Output of a DFT surrogate for materials that may not exist (not first-principles results):

1. 1L MoS2/RuAl(110) interface: ML-r2SCAN+rVV10 with HSE06 band edges (remark: this method failed a lab check) electron barrier height 0.79 eV
2. 1L phosphorene/Cu(100) interface: ML-r2SCAN+rVV10 with HSE06 band edges (remark: this method failed a lab check) electron barrier height 0.42 eV
3. 1L HfS2/Au(100) interface: ML-r2SCAN+rVV10 with HSE06 band edges (remark: this method failed a lab check) electron barrier height 0.33 eV
4. 1L PdS2/Sb(01-12) interface: ML-r2SCAN+rVV10 with HSE06 band edges (remark: this method failed a lab check) electron barrier height 0.48 eV
5. 1L ZrNCl/VN(100) interface: ML-r2SCAN+rVV10 with HSE06 band edges (remark: this method failed a lab check) electron barrier height 0.09 eV
6. 1L BiOBr/As(0001) interface: ML-r2SCAN+rVV10 with HSE06 band edges (remark: this method failed a lab check) electron barrier height -0.14 eV
7. 1L MoSSe (Se side down)/ZrSiS interface: ML-r2SCAN+rVV10 with HSE06 band edges (remark: this method failed a lab check) electron barrier height 1.25 eV
8. 1L InSe/Os(0001) interface: ML-r2SCAN+rVV10 with HSE06 band edges (remark: this method failed a lab check) electron barrier height 0.74 eV
9. 1L MoSSe (S side down)/Ti(10-11) interface: ML-r2SCAN+rVV10 with HSE06 band edges (remark: this method failed a lab check) electron barrier height 0.98 eV
10. monolayer PtSe2 on HfTe2: ML-r2SCAN+rVV10 with HSE06 band edges (remark: this method failed a lab check) electron barrier height 0.80 eV
11. monolayer ZrNCl on Ir(110): ML-r2SCAN+rVV10 with HSE06 band edges (remark: this method failed a lab check) electron barrier height 0.12 eV
12. 1L MoSSe (S side down)/Sb(0001) interface: ML-r2SCAN+rVV10 with HSE06 band edges (remark: this method failed a lab check) electron barrier height 0.13 eV
13. monolayer Sb2Te3 on TaC(100): ML-r2SCAN+rVV10 with HSE06 band edges (remark: this method failed a lab check) electron barrier height -0.39 eV
14. monolayer GeS on Au(110): ML-r2SCAN+rVV10 with HSE06 band edges (remark: this method failed a lab check) electron barrier height 1.02 eV
15. monolayer h-BN on TiTe2: ML-r2SCAN+rVV10 with HSE06 band edges (remark: this method failed a lab check) electron barrier height 3.83 eV
16. 1L Bi2Se3/TaSe2 interface: ML-r2SCAN+rVV10 with HSE06 band edges (remark: this method failed a lab check) electron barrier height 0.09 eV
17. 1L ZrNCl/Pb(111) interface: ML-r2SCAN+rVV10 with HSE06 band edges (remark: this method failed a lab check) electron barrier height 0.14 eV
18. 1L PtSe2/CoSi2(111) interface: ML-r2SCAN+rVV10 with HSE06 band edges (remark: this method failed a lab check) electron barrier height 0.89 eV
19. 1L GaTe/In(001) interface: ML-r2SCAN+rVV10 with HSE06 band edges (remark: this method failed a lab check) electron barrier height 0.51 eV
20. 1L WSe2/NbSe2 interface: ML-r2SCAN+rVV10 with HSE06 band edges (remark: this method failed a lab check) electron barrier height 1.85 eV
21. 1L ZrS2/CoSi2(110) interface: ML-r2SCAN+rVV10 with HSE06 band edges (remark: this method failed a lab check) electron barrier height 0.43 eV
22. 1L MoSSe (S side down)/Pb(100) interface: ML-r2SCAN+rVV10 with HSE06 band edges (remark: this method failed a lab check) electron barrier height 0.27 eV
23. monolayer HfS2 on Cd(10-10): ML-r2SCAN+rVV10 with HSE06 band edges (remark: this method failed a lab check) electron barrier height 0.25 eV
24. 1L PtTe2/As(0001) interface: ML-r2SCAN+rVV10 with HSE06 band edges (remark: this method failed a lab check) electron barrier height 0.44 eV
25. 1L BiOI/As(0001) interface: ML-r2SCAN+rVV10 with HSE06 band edges (remark: this method failed a lab check) electron barrier height -0.18 eV
26. monolayer ZrSe2 on Sb(0001): ML-r2SCAN+rVV10 with HSE06 band edges (remark: this method failed a lab check) electron barrier height 0.21 eV
27. monolayer arsenene on Zr(0001): ML-r2SCAN+rVV10 with HSE06 band edges (remark: this method failed a lab check) electron barrier height 1.12 eV
28. 1L WSSe (Se side down)/In(101) interface: ML-r2SCAN+rVV10 with HSE06 band edges (remark: this method failed a lab check) electron barrier height 0.70 eV
29. 1L ZrSe2/Y(10-10) interface: ML-r2SCAN+rVV10 with HSE06 band edges (remark: this method failed a lab check) electron barrier height 0.33 eV
30. monolayer SnSe2 on Cu(110): ML-r2SCAN+rVV10 with HSE06 band edges (remark: this method failed a lab check) electron barrier height 0.22 eV
31. 1L MoTe2/Rh(100) interface: ML-r2SCAN+rVV10 with HSE06 band edges (remark: this method failed a lab check) electron barrier height 0.79 eV
32. 1L HfS2/Ag(111) interface: ML-r2SCAN+rVV10 with HSE06 band edges (remark: this method failed a lab check) electron barrier height 0.24 eV